Surrogate-model predictions (not first-principles results):

* interface of SrHfO₃ with SrSnO₃ grown on BaSnO₃(001): an ML model of a dielectric-dependent hybrid + spin-orbit coupling (remark: this method failed a lab check) electron barrier from the first layer into the second -2.51 eV
* interface of PbZrₓTi₁₋ₓO₃ (x = 0.75) with PbTiO₃ grown on Sr₀.₅Pb₀.₅Hf₀.₇₅Ti₀.₂₅O₃(001): an ML model of a dielectric-dependent hybrid + spin-orbit coupling (remark: this method failed a lab check) electron barrier from the first layer into the second -0.64 eV
* interface of PbTiO₃ with PbZrₓSn₁₋ₓO₃ (x = 0.75) grown on KNbO₃(001): an ML model of a dielectric-dependent hybrid + spin-orbit coupling (remark: this method failed a lab check) electron barrier from the first layer into the second 0.44 eV
* interface of CaₓPb₁₋ₓZrO₃ (x = 0.5) with SrₓPb₁₋ₓSnO₃ (x = 0.5) grown on SrSnO₃(001): an ML model of a dielectric-dependent hybrid + spin-orbit coupling (remark: this method failed a lab check) electron barrier from the first layer into the second -1.68 eV
* interface of AgTaₓNb₁₋ₓO₃ (x = 0.75) with KTaO₃ grown on SrTiO₃(001): an ML model of a dielectric-dependent hybrid + spin-orbit coupling (remark: this method failed a lab check) electron barrier from the first layer into the second 0.10 eV
* KTa0.75Nb0.25O3/KNbO3 on KNbO3(001): an ML model of a dielectric-dependent hybrid + spin-orbit coupling (remark: this method failed a lab check) electron barrier from the first layer into the second -0.43 eV
* interface of LaGaₓIn₁₋ₓO₃ (x = 0.25) with CaₓPb₁₋ₓSnO₃ (x = 0.5) grown on Ba₀.₅Ca₀.₅SnO₃(001): an ML model of a dielectric-dependent hybrid + spin-orbit coupling (remark: this method failed a lab check) electron barrier from the first layer into the second -1.16 eV
* interface of SrTiO₃ with NaNbO₃ grown on SrTiO₃(001): an ML model of a dielectric-dependent hybrid + spin-orbit coupling (remark: this method failed a lab check) electron barrier from the first layer into the second -0.36 eV
* interface of KTaO₃ with La₀.₅Y₀.₅Ga₀.₅Sc₀.₅O₃ grown on Sr₀.₅Ca₀.₅SnO₃(001): an ML model of a dielectric-dependent hybrid + spin-orbit coupling (remark: this method failed a lab check) electron barrier from the first layer into the second 2.87 eV
* interface of BaₓSr₁₋ₓZrO₃ (x = 0.5) with K₀.₅Ag₀.₅Nb₀.₇₅Sb₀.₂₅O₃ grown on BiAl₀.₇₅Sc₀.₂₅O₃(001): an ML model of a dielectric-dependent hybrid + spin-orbit coupling (remark: this method failed a lab check) electron barrier from the first layer into the second -2.10 eV
* interface of LaScO₃ with BaHfₓTi₁₋ₓO₃ (x = 0.75) grown on Ba₀.₅Pb₀.₅SnO₃(001): an ML model of a dielectric-dependent hybrid + spin-orbit coupling (remark: this method failed a lab check) electron barrier from the first layer into the second -1.81 eV
* interface of AgTaₓNb₁₋ₓO₃ (x = 0.25) with LaScO₃ grown on LaInO₃(001): an ML model of a dielectric-dependent hybrid + spin-orbit coupling (remark: this method failed a lab check) electron barrier from the first layer into the second 2.94 eV
* K0.5Ag0.5NbO3/KTaO3 on LaScO3(001): an ML model of a dielectric-dependent hybrid + spin-orbit coupling (remark: this method failed a lab check) electron barrier from the first layer into the second 0.59 eV
* interface of NaTaₓNb₁₋ₓO₃ (x = 0.75) with PbHfO₃ grown on LaScO₃(001): an ML model of a dielectric-dependent hybrid + spin-orbit coupling (remark: this method failed a lab check) electron barrier from the first layer into the second 0.48 eV
* interface of PbSnO₃ with LaₓBi₁₋ₓScO₃ (x = 0.5) grown on PbSnO₃(001): an ML model of a dielectric-dependent hybrid + spin-orbit coupling (remark: this method failed a lab check) electron barrier from the first layer into the second 0.86 eV
* interface of PbHfO₃ with KNbO₃ grown on SrTiO₃(001): an ML model of a dielectric-dependent hybrid + spin-orbit coupling (remark: this method failed a lab check) electron barrier from the first layer into the second -1.00 eV
* interface of NaNbO₃ with PbHfO₃ grown on KTaO₃(001): an ML model of a dielectric-dependent hybrid + spin-orbit coupling (remark: this method failed a lab check) electron barrier from the first layer into the second 0.56 eV
* β-Al1.5In0.25Ga0.25O3/β-Al0.5In0.25Ga1.25O3 on β-Al1.25In0.5Ga0.25O3(−201): an ML model of a dielectric-dependent hybrid + spin-orbit coupling (remark: this method failed a lab check) electron barrier from the first layer into the second -0.69 eV
* interface of KTaₓSb₁₋ₓO₃ (x = 0.5) with Ba₀.₅Pb₀.₅Zr₀.₅Sn₀.₅O₃ grown on KTaO₃(001): an ML model of a dielectric-dependent hybrid + spin-orbit coupling (remark: this method failed a lab check) electron barrier from the first layer into the second 0.17 eV
* interface of SrₓCa₁₋ₓTiO₃ (x = 0.5) with LaAlO₃ grown on LaScO₃(001): an ML model of a dielectric-dependent hybrid + spin-orbit coupling (remark: this method failed a lab check) electron barrier from the first layer into the second 1.49 eV
* interface of SrSnO₃ with Ba₀.₅Sr₀.₅Zr₀.₇₅Sn₀.₂₅O₃ grown on BaSn₀.₅Ti₀.₅O₃(001): an ML model of a dielectric-dependent hybrid + spin-orbit coupling (remark: this method failed a lab check) electron barrier from the first layer into the second 1.93 eV
* interface of PbZrₓSn₁₋ₓO₃ (x = 0.75) with LaAlₓSc₁₋ₓO₃ (x = 0.25) grown on K₀.₅Ag₀.₅NbO₃(001): an ML model of a dielectric-dependent hybrid + spin-orbit coupling (remark: this method failed a lab check) electron barrier from the first layer into the second 2.43 eV
* interface of BaTiO₃ with SrₓPb₁₋ₓHfO₃ (x = 0.5) grown on AgNbO₃(001): an ML model of a dielectric-dependent hybrid + spin-orbit coupling (remark: this method failed a lab check) electron barrier from the first layer into the second 1.33 eV
* interface of LaGaₓIn₁₋ₓO₃ (x = 0.75) with KₓAg₁₋ₓNbO₃ (x = 0.5) grown on LaInO₃(001): an ML model of a dielectric-dependent hybrid + spin-orbit coupling (remark: this method failed a lab check) electron barrier from the first layer into the second -2.05 eV
* interface of KTaO₃ with SrGeO₃ grown on NaTa₀.₇₅Nb₀.₂₅O₃(001): an ML model of a dielectric-dependent hybrid + spin-orbit coupling (remark: this method failed a lab check) electron barrier from the first layer into the second -1.25 eV
* interface of NaNbO₃ with LaₓY₁₋ₓScO₃ (x = 0.5) grown on CaZrO₃(001): an ML model of a dielectric-dependent hybrid + spin-orbit coupling (remark: this method failed a lab check) electron barrier from the first layer into the second 3.03 eV
* Sr0.5Pb0.5HfO3/K0.5Na0.5TaO3 on SrSnO3(001): an ML model of a dielectric-dependent hybrid + spin-orbit coupling (remark: this method failed a lab check) electron barrier from the first layer into the second -1.24 eV
* interface of Sr₀.₅Pb₀.₅Zr₀.₂₅Ti₀.₇₅O₃ with CaZrₓTi₁₋ₓO₃ (x = 0.75) grown on NaNbO₃(001): an ML model of a dielectric-dependent hybrid + spin-orbit coupling (remark: this method failed a lab check) electron barrier from the first layer into the second 1.07 eV
* interface of Ca₀.₅Pb₀.₅Zr₀.₇₅Sn₀.₂₅O₃ with Ba₀.₅Sr₀.₅Zr₀.₇₅Sn₀.₂₅O₃ grown on Ba₀.₅Sr₀.₅Zr₀.₇₅Sn₀.₂₅O₃(001): an ML model of a dielectric-dependent hybrid + spin-orbit coupling (remark: this method failed a lab check) electron barrier from the first layer into the second 0.20 eV
* interface of β-Al₀.₇₅In₀.₅Ga₀.₇₅O₃ with β-AlGaO₃ grown on β-Al₀.₅Ga₁.₅O₃(010): an ML model of a dielectric-dependent hybrid + spin-orbit coupling (remark: this method failed a lab check) electron barrier from the first layer into the second 1.24 eV
* interface of β-(AlₓGa₁₋ₓ)₂O₃ (x = 0.25) with β-Al₀.₇₅In₀.₅Ga₀.₇₅O₃ grown on β-Al₀.₂₅In₀.₂₅Ga₁.₅O₃(001): an ML model of a dielectric-dependent hybrid + spin-orbit coupling (remark: this method failed a lab check) electron barrier from the first layer into the second -0.23 eV
* interface of NaSbO₃ with Sr₀.₅Ca₀.₅Zr₀.₅Hf₀.₅O₃ grown on BiInO₃(001): an ML model of a dielectric-dependent hybrid + spin-orbit coupling (remark: this method failed a lab check) electron barrier from the first layer into the second 3.55 eV